Surrogate-model predictions

Within ML-HSE06, a complex of cadmium on the lanthanum site and substitutional gallium on the lanthanum sublattice in hexagonal La2O3 is found to have a binding energy (positive if they attract) (Fermi level at mid-gap) of 0.26 eV.
Within ML-predicted HSE06, one I atom in place of a host N atom as a nearest neighbour of an extra Ni atom between lattice sites in wurtzite AlN (remark: shallow levels aren't counted) is found to have a ε(+4/+3) above the valence band maximum of 0.61 eV.
The Sn_Al-F_i complex in α-Al2O3 was studied in surrogate HSE06 (remark: shallow levels aren't counted), where its transition level for +1/0 relative to the VBM equals 1.25 eV.
Within surrogate r2SCAN, Cr on interstitial sites [+3] in WS2 (bulk 2H) is found to have a hopping barrier for long-range diffusion of 1.28 eV.
A nearest-neighbor pair of a Cu interstitial and N in place of one O atom in hafnon, HfSiO4 was studied in estimated HSE06 (remark: shallow levels aren't counted), where its +2/+1 thermodynamic level (from VBM) equals 1.5 eV.
Within surrogate HSE06, Te on O's site next to a vacancy of Zr in Hf0.5Zr0.5O2 in hafnia's polar orthorhombic form, with Hf and Zr in alternate (001) planes (remark: shallow levels aren't counted) is found to have a +2/0 level, VBM-referenced of 2.03 eV.
The nearest-neighbour configuration of substitutional Zr on the Al site and a single Na atom replacing Al in rhombohedral LaAlO3 was studied in ML-predicted HSE06 (remark: shallow levels aren't counted), where its transition level above valence band (+1/-1) equals 0.82 eV.
Within ML-HSE06, the nearest-neighbour pair of the Lu-on-Hf substitution and Na at an interstitial site in HfO2 (space group Pca21) (remark: shallow levels aren't counted) is found to have a distance of the +1/0 level below the conduction band of 5.66 eV.
Within ML-estimated HSE06, the Nb_Mo-V_S pair in 2H-MoS2 is found to have a binding energy of the -1 complex of 0.06 eV.
Within ML-HSE06, scandium on the magnesium site paired with substitutional selenium on the oxygen sublattice in rock-salt MgO (remark: shallow levels aren't counted) is found to have a (+3/+2) level measured from the valence band maximum of 0.32 eV.
The Ca_Al-H_i pair in zinc-blende AlAs was studied in ML-predicted HSE06, where its binding energy with the Fermi level at the conduction band's bottom equals -0.25 eV.
The 1NN complex of the Cr interstitial with C at a site normally held by F in CaF2 (space group Fm-3m) was studied in ML-predicted HSE06 (remark: shallow levels aren't counted), where its transition level above valence band (+5/+4) equals 3.08 eV.
A single Se atom replacing N with a single Si atom replacing N as its nearest neighbour in beta-Si3N4 was studied in ML-predicted HSE06, where its complex binding energy for total charge -2 equals 0.22 eV.
A single Sr atom replacing Zn directly beside the Na_Zn substitutional defect in zincite (ZnO) was studied in ML-estimated HSE06, where its pair binding energy at total charge -1 equals -0.04 eV.
Within estimated HSE06, the Mg_Si-Cu_i complex in α-quartz SiO2 is found to have a binding energy (positive if they attract) (Mg_Si(0) + Cu_i(+1) → Mg_Si–Cu_i(+1)) of 2.98 eV.
Within ML-predicted HSE06, a single Ti atom replacing B with interstitial Na as its nearest neighbour in cubic BN is found to have a charge-conserving binding energy for Ti_B(-1) + Na_i(0) → Ti_B–Na_i(-1) of 1.78 eV.